Surrogate-model predictions

Calculations on Pd(111) on YPO4(100) (zircon structure) with ML-estimated r²SCAN+rVV10 (remark: this method failed a lab check: a work of adhesion's change between two substrates) yield a work of separation of 0.84 J/m².
Calculations on F-43m InAs(110) on F-43m ScPdSb(100) with ML-estimated r²SCAN+rVV10 yield a work of separation of 1.11 J/m².
With ML-estimated r²SCAN+rVV10, we obtain for a tetragonal CdZnTe₂ (100) [zincblende (110)]/cubic Cu₃TaS₄ (110) junction a work of separation of 0.58 J/m².
With ML-estimated r²SCAN+rVV10, we obtain for a hexagonal Zr₅Al₃C (0001)/cubic Ta (111) junction a work of separation of 5.16 J/m².
Calculations on a TiSi₂ (010) (Fddd)/trigonal CaMg₂Bi₂ (0001) junction with ML-estimated r²SCAN+rVV10 (remark: this method failed a lab check: work of separation) yield a work of separation of 1.55 J/m².
With ML-estimated r²SCAN+rVV10, we obtain for F-43m AlP(110) on Fm-3m CsH(110) a work of separation of 0.82 J/m².
Calculations on a cubic CaS (100)/cubic SrZrO₃ (110) junction with ML-estimated r²SCAN+rVV10 yield a work of separation of 0.81 J/m².
With ML-estimated r²SCAN+rVV10, we obtain for Fm-3m YH2(110) on P63/mmc Li3P(0001) (remark: this method failed a lab check: work of separation) a work of separation of 1.37 J/m².
With ML-estimated r²SCAN+rVV10, we obtain for the Ir (111)–molybdenum disilicide-structured MoSi₂ (001) interface (remark: this method has passed no lab check, and failed one on pairs that react) a work of separation of 4.83 J/m².
With ML-estimated r²SCAN+rVV10, we obtain for a cubic CeO₂ (110)/tetragonal ZnGeAs₂ (110) junction a work of separation of 1.37 J/m².
Calculations on a cubic ThTe (110)/orthorhombic CaNb₂O₆ (100) junction with ML-estimated r²SCAN+rVV10 (remark: this method failed a lab check: work of separation) yield a work of separation of 1.36 J/m².
Calculations on a cubic HoTl (110)/cubic LaMg₃ (111) junction with ML-estimated r²SCAN+rVV10 yield a work of separation of 1.79 J/m².
Calculations on a monoclinic Nb₂Se₃ (101̄)/orthorhombic TiSi (210) junction with ML-estimated r²SCAN+rVV10 yield a work of separation of 0.9 J/m².
With ML-estimated r²SCAN+rVV10, we obtain for P63/mmc Ho(10-10) on P-421c Pd4Se(001) a work of separation of 4.31 J/m².
Calculations on a tetragonal TiGa₃ (112)/cubic LaRh₂ (110) junction with ML-estimated r²SCAN+rVV10 yield a work of separation of 3.2 J/m².
With ML-estimated r²SCAN+rVV10, we obtain for I4/mcm TiSb2(112) on Fm-3m NiSi2(110) a work of separation of 1.47 J/m².
With ML-estimated r²SCAN+rVV10, we obtain for a rhombohedral RbHoS₂ (101̄4)/monoclinic As₂Se₃ (010) junction a work of separation of 0.34 J/m².
With ML-estimated r²SCAN+rVV10, we obtain for a cubic Fe (111)/tetragonal K₂PtCl₄ (001) junction (remark: this method failed a lab check: work of separation) a work of separation of 0.82 J/m².
With ML-estimated r²SCAN+rVV10, we obtain for Fm-3m NaI(100) on P63cm YInO3(10-10) a work of separation of 0.88 J/m².
Calculations on a tetragonal TiH₂ (112)/orthorhombic MoGe₂ (001) junction with ML-estimated r²SCAN+rVV10 yield a work of separation of 2.51 J/m².
With ML-estimated r²SCAN+rVV10, we obtain for the La (001)–C-ended antiperovskite-structured Ti₃AlC (111) interface (remark: this method has passed no lab check, and failed one on pairs that react) a work of separation of 3.04 J/m².
Calculations on a cubic GaP (111)B/cubic C (111) junction with ML-estimated r²SCAN+rVV10 yield a work of separation of 3.7 J/m².
Calculations on the V (110)–SiC (110) (zinc blende type) interface with ML-estimated r²SCAN+rVV10 (remark: this method failed its lab check) yield a work of separation of 4.48 J/m².
With ML-estimated r²SCAN+rVV10, we obtain for a cubic LaP (100)/cubic SnF₃ (110) junction a work of separation of 0.76 J/m².
With ML-estimated r²SCAN+rVV10, we obtain for a cubic La (110)/cubic Mo (110) junction a work of separation of 2.99 J/m².
With ML-estimated r²SCAN+rVV10, we obtain for a cubic SrTl (100)/hexagonal Pt₂Si₃ (0001) junction a work of separation of 2.08 J/m².
Calculations on a cubic TmMg (100)/tetragonal Ba₂ZrO₄ (001) junction with ML-estimated r²SCAN+rVV10 (remark: this method failed a lab check: work of separation) yield a work of separation of 1.44 J/m².
With ML-estimated r²SCAN+rVV10, we obtain for a cubic LuIr₂ (110)/tetragonal NbP (103) junction a work of separation of 3.81 J/m².
With ML-estimated r²SCAN+rVV10, we obtain for an orthorhombic Cu₂HgSiSe₄ (110)/tetragonal YVO₄ (110) junction a work of separation of 0.48 J/m².
Calculations on a cubic BaO (100)/cubic IrP₃ (100) junction with ML-estimated r²SCAN+rVV10 yield a work of separation of 1.21 J/m².
Calculations on a cubic AuZn (110)/orthorhombic CsO (011) junction with ML-estimated r²SCAN+rVV10 (remark: this method failed a lab check: work of separation) yield a work of separation of 0.51 J/m².
Calculations on a rhombohedral RbTbS₂ (101̄4)/cubic NaBr (110) junction with ML-estimated r²SCAN+rVV10 yield a work of separation of 0.43 J/m².